Surrogate-model predictions

Pnma ScAlO$_{3}$(110) grown on Pnma TcP$_{3}$(100) was studied in ML-r2SCAN+rVV10, where its ideal work of separation (W$_{sep}$) equals 1.21 J/m².
Within ML-r2SCAN+rVV10, I$\bar{4}$2d CuGaSe$_{2}$(110) grown on I4/mcm TlInSe$_{2}$(110) is found to have an ideal work of separation (W$_{sep}$) of 0.85 J/m².
Fd$\bar{3}$m Bi$_{2}$Ir$_{2}$O$_{7}$(110) grown on P4$_{2}$/mnm CrO$_{2}$(100) was studied in ML-r2SCAN+rVV10, where its ideal work of separation (W$_{sep}$) equals 1.43 J/m².
Within ML-r2SCAN+rVV10, Fm$\bar{3}$m LaS(100) grown on Cmcm TlI(111) (remark: this method failed a lab check: work of separation) is found to have an ideal work of separation (W$_{sep}$) of 0.68 J/m².
P42/mnm V8N(100) on Pnnm PtGe2(101) was studied in ML-r2SCAN+rVV10, where its ideal work of separation (W$_{sep}$) equals 4.02 J/m².
Within ML-r2SCAN+rVV10, P4/nmm HfSiS(001) grown on P4/nmm CaHBr(001) (remark: this method failed a lab check: work of separation) is found to have an ideal work of separation (W$_{sep}$) of 0.24 J/m².
Within ML-r2SCAN+rVV10, Pm$\bar{3}$m Ti$_{3}$AlC(100) grown on I4/mmm Pt$_{2}$Si(100) is found to have an ideal work of separation (W$_{sep}$) of 3.46 J/m².
Fm$\bar{3}$m CaSe(100) grown on F$\bar{4}$3m BeTe(110) was studied in ML-r2SCAN+rVV10, where its ideal work of separation (W$_{sep}$) equals 0.23 J/m².
a Ni(111)/CaTiO$_{3}$(100) (orthorhombic perovskite type) stack was studied in ML-r2SCAN+rVV10 (remark: this method failed a lab check: a work of adhesion's change between two substrates), where its separation work equals 1.25 J/m².
Within ML-r2SCAN+rVV10, P6$_{2}$22 NbSi$_{2}$(0001) grown on Fm$\bar{3}$m Au(100) is found to have an ideal work of separation (W$_{sep}$) of 2.88 J/m².
Within ML-r2SCAN+rVV10, P4/nmm HfSiS(001) grown on R$\bar{3}$ MnTiO$_{3}$(10$\bar{1}$4) (remark: this method failed a lab check: work of separation) is found to have an ideal work of separation (W$_{sep}$) of 0.56 J/m².
Within ML-r2SCAN+rVV10, F$\bar{4}$3m AlAs(100) grown on I$\bar{4}$2d ZnSnP$_{2}$(100) is found to have an ideal work of separation (W$_{sep}$) of 1.71 J/m².
Cmcm VB(010) on Pnma CuSbS2(001) was studied in ML-r2SCAN+rVV10 (remark: this method failed a lab check: work of separation), where its ideal work of separation (W$_{sep}$) equals 2.91 J/m².
P6/mmm AlB$_{2}$(10$\bar{1}$2) grown on Pm$\bar{3}$m TbHg(110) was studied in ML-r2SCAN+rVV10, where its ideal work of separation (W$_{sep}$) equals 2.63 J/m².
P63/mmc C(0001) on P6222 NbGe2(10-10) was studied in ML-r2SCAN+rVV10, where its ideal work of separation (W$_{sep}$) equals 0.73 J/m².
P2$_{1}$/m HfTe$_{3}$(001) grown on P6$_{3}$/mmc Ru(10$\bar{1}$0) was studied in ML-r2SCAN+rVV10, where its ideal work of separation (W$_{sep}$) equals 2.06 J/m².